Neither calculated nor measured, every value below is a machine-learned model's estimate of what the named method would find. Some random noise has been added.

In ML-predicted HSE06, the binding energy of the complex for neutral defects (positive means attraction) associated with W on Si's site next to interstitial Mn in HfSiO4 (I41/amd) is 5.18 eV.
The ML-predicted HSE06 complex binding energy for neutral defects (energy cost of separating the pair) for Ta on Al's site next to interstitial vanadium in wurtzite AlN (P63mc) is about 0.83 eV.
With ML-predicted r²SCAN+rVV10, the relaxed adhesion energy (work per area to split the interface, minimized over which surface keeps the impurity) for the TiN(001)-on-Mo-terminated Mo2B(001) (CuAl2 type) interface carrying Ti at 0.58 monolayer coverage (remark: this method has passed no lab check, and failed one on pairs that react) is 3.7 J/m2.
Within the ML-predicted r²SCAN+rVV10 approximation, the work of separation for the Cu(111)/Ta-terminated Ta2N(0001) (ε-Fe2N type) interface with O at 0.62 monolayer coverage (remark: this method has passed no lab check, and failed one on pairs that react) takes the value 0.7 J/m2.
For the pair binding energy for neutral defects (positive means attraction) for B on Ge's site next to Zn on Ge's site in diamond-cubic Ge (Fd-3m), the ML-predicted HSE06 value is 0.38 eV.
For an overlayer of In(101) on RuO2(110) (rutile type) with 11.2 atoms/nm² of B at the buried interface (remark: this method has passed no lab check, and failed one on pairs that react), we find the ML-predicted r²SCAN+rVV10 relaxed separation work (lower of the values for leaving the impurity on the film or on the substrate) to be 1.2 J/m2.
Property: binding energy (isolated defects minus complex) for neutral pair from neutral constituents; system: the Be_{Zn}-Te_{O} complex in InGaZnO4 (indium gallium zinc oxide) (P2/m, no. 10, an ordered alloy); ML-predicted HSE06 value: 1.11 eV.
We report the ML-predicted r2SCAN dopant segregation energy (best interface site relative to the semiconductor interior, negative if the interface is preferred) for Au at an interstitial site where Rh2Ge meets SiGe(001) (remark: an idealized interface) as -1.7 eV.
Estimated segregation energy (energy change on moving the dopant from inside the semiconductor to its most stable interface site) for the Ni_i defect located at the SiGe(001)/YS (relaxed from COD 1539528) boundary (remark: an idealized interface) (ML-predicted r2SCAN): -0.8 eV.
Modelling a Ca–Pd defect pair (Ca_Hf–Pd_Hf) in hafnium oxide (Pca2₁) with ML-predicted HSE06, one finds that the binding energy (> 0 is attractive) for neutral defects is 0.80 eV.
With ML-predicted r2SCAN, the best-site segregation energy (interface minus semiconductor interior) for one Hf atom in an interstitial position at the plane of contact between W and Si(110) (remark: an idealized interface) is about -2.8 eV.
